Approximate values from a learned model (not calculations):

Within ML-r2SCAN, an AuCa/a-HfO2 stack, with 2 interfacial O atoms per nm² (remark: a learned potential made the glass) is found to have an unrelaxed W_sep of 2.75 J/m2.